Estimates, from a fitted model

For each compound: ML-estimated θ_D [kelvins]; ML-estimated thermal conductivity [W/(m K)]; ML-estimated volume per atom [Å³]
ZrAs1.32Sb0.08Se0.5: 350 3.08 19.85
YbZn2H2: 313 18.0 13.11
Zr0.2Hf0.8: 230 22.6 22.5
BeSiAs2: 457 63 18.75
Ce2HgS4: 226 1.13 25.0
NiSb3: 239 21.3 23.1
CaCo2Si: 386 24.3 16.12
TbSbPd: 263 2.16 23.0
HfSc3Ag12: 245 35.4 17.90
CrSi0.25Ge0.75Se3: 240 1.60 22.2
FeMnP0.36Si0.64: 495 7.1 11.73
LuFe2I3: 142 1.38 28.9
TaS4: 197 3.82 21.8
V0.29Nb0.71 [Im-3m, cubic]: 288 27.4 16.95
Zr2B: 416 27.6 16.70
Ga3Mg3Sb5: 238 3.76 27.9
Ba2YIrPt6: 195 11.9 19.72
BaAu2Bi2: 132 11.1 27.6
Mg2GeAs2: 327 2.55 21.8
Cr2SC: 559 7.7 11.03
Nb0.8Mo0.2: 290 50 17.41
Pr0.9La0.1P: 317 2.14 25.8
TaPbO2: 221 19.4 15.68
Pr2Si3Au: 348 14.2 21.1
BaY2BeO5: 474 2.41 12.94
YNiAsO: 308 4.09 15.48
MgRh2Te2: 220 10.6 20.1
Se2SI4: 111 0.64 36.9
YNiSi2: 476 28.3 16.19
Zr3Mn7: 391 6.8 15.03
SrTe2Pt: 162 1.57 28.8
Sb3Mo2NO11: 288 1.52 14.34